Compound	Symmetry	Case	Theory	Remark	Result
amorphous Ge50As50	-	-	ML-r²SCAN with HSE06's shift	a learned potential made the glass; this method failed a lab check	predicted optical band gap Eg from the Tauc plot 0.7 eV
LaOs2/AlN (10-10) interface	-	-	ML-DFT-r2SCAN	-	interface energy per unit area 1.5 J m-2
Tm2Co3Pb	P6_3/mmc	(10-11) surface	ML-RPBE	-	RPBE-calculated oxygen adsorption energy ΔE_O* -1.9 eV
Al (111) on top of monoclinic tungsten trioxide-structured WO3 (001)	-	-	ML-r²SCAN+rVV10	this method failed a lab check	reversible work per unit area to separate the interface into two free surfaces 1.3 J m-2
a-SiO2–PbSi3 interface	-	-	ML-DFT-r2SCAN	a learned potential made the glass	work per unit area to separate the interface without relaxation 0.3 J m-2
CdTe	R-3	-	ML-DFT-r2SCAN	-	high-frequency dielectric constant 7.3
ZnTi28N35	I4/m	-	ML-DFT-r2SCAN	-	formation energy per atom -1.7 eV atom⁻¹
AgBeTeI	Pmma	(001) surface	ML-r²SCAN+rVV10	-	E_vac − E_VBM 5.6 eV
a-Ba0.36Al0.34Hf0.3O1.47	-	-	ML-r²SCAN+rVV10	a learned potential made the glass	formation energy relative to the pure elements -3.4 eV atom⁻¹
ZrNiAs2	I-42d	-	ML-DFT-r2SCAN	-	free-carrier plasma frequency 3.5 eV
hafnium germanate (HfGeO4)	C2	-	ML-DFT-r2SCAN	-	shear modulus of elasticity 92 GPa
sodium sulphite (Na2SO3)	P2_1/c	V(Na) migration, ion charge: 1, path: the easiest	ML-r²SCAN on a learned potential's paths	-	activation energy for migration 0.4 eV
KAg2I3	Cmcm	-	ML-r²SCAN+rVV10	-	mh 1.4 m_0
Nb3Ga on SiGe(001)	-	-	ML-DFT-r2SCAN	-	interface energy per unit area 0.4 J m-2
LiInBr4	I-4	(100) surface	ML-r²SCAN+rVV10	-	E_vac − E_VBM 7.6 eV
Ca5Au4Zn2	C2/m	-	ML-DFT-r2SCAN	-	free-carrier plasma frequency 3.5 eV
InP (110) [F-43m]/AgInTe2 (110) [I-42d] heterostructure	-	-	ML-r²SCAN+rVV10 with HSE06 band edges	-	valence band offset of InP with respect to AgInTe2 -0.4 eV
ScB12/InGaP2 (001) interface	-	-	ML-DFT-r2SCAN	-	interface energy per unit area 1.3 J m-2
PdBi2–ML GaS interface	-	-	ML-r²SCAN+rVV10	-	energy per unit area to separate the interface into unrelaxed slabs 0.3 J m-2
Ag2Al2Te3S	C2	Al vacancy	ML-r²SCAN+rVV10 with HSE06 band edges	further charges may be stable	charge-state transition level (−/0) referenced to the VBM 0.6 eV
Sr(111) on Mo-ended SrMoO3(001) (cubic perovskite structure)	-	-	ML-r²SCAN+rVV10	this method failed a lab check	reversible work per unit area to separate the interface into two free surfaces 2.2 J m-2
HgCd3Te4	P-4m2	Cd interstitial	ML-DFT-HSE06	further charges may be stable	charge-state transition level (0/+) referenced to the VBM 1.1 eV
Sc14Sb2Se9O15	C2	-	ML-DFT-r2SCAN	-	static k value 29
amorphous As28Mg20Te34Se18	-	-	an ML model of a learned potential	-	mass density 4.6 g/cm^3
Sc3CoAs2	Pnma	(001) surface	ML-r²SCAN+rVV10	-	work function Φ 3.5 eV
Ca3BaO4	Cmmm	-	ML-DFT-r2SCAN	-	mh 1.3 m_0
monolayer antimonene on Pd(111)	-	-	ML-r²SCAN+rVV10	-	energy per unit area to separate the interface into unrelaxed slabs 2.1 J m-2
Zn2(PO4)F	P4	interstitial F (F(i)) diffusion, ion charge: -1, path: the easiest	ML-r²SCAN on a learned potential's paths	-	activation energy for migration 0.1 eV
MgCu2 (111) [Fd-3m]/AlSb (110) [F-43m]	-	-	ML-r²SCAN+rVV10 with HSE06 band edges	this method failed a lab check	φBn 0.9 eV
LaCuSb2	P4/nmm	-	ML-DFT-r2SCAN	-	predicted energy gap 0.0 eV
TiC (100)–ML ZrSe2 interface	-	-	ML-r²SCAN+rVV10	-	energy per unit area to separate the interface into unrelaxed slabs 0.5 J m-2
Na2U6Ag4O21	P2_1/c	(001) surface, from the bulk band edges	ML-DFT-HSE06	-	E_vac − E_VBM 6.2 eV